Compound, Space group, Case, Functional, Result
Au1 Mn6 O20 Pt2 Rh2 (101), "Cmcm, orthorhombic", -, an ML model of the study of adsorption in HSE06+D4 (starting from r2SCAN's structures), adsorption energy of O by HSE06+D4 2.34 eV
Ba5 Br6 O4 Si1 (112̄0), "R3m, rhombohedral", -, ML-DFT-r2SCAN, adsorption energy of O by r2SCAN 1.88 eV
TiSi2GeTe4Se4, P21/c, (10-1) surface, an ML model of the study of adsorption in HSE06 (starting from r2SCAN+rVV10's structures), adsorption energy of O by HSE06 0.97 eV
Y2FeB, R3m, (01-12) surface, ML-RPBE, adsorption energy of CO by RPBE -2.21 eV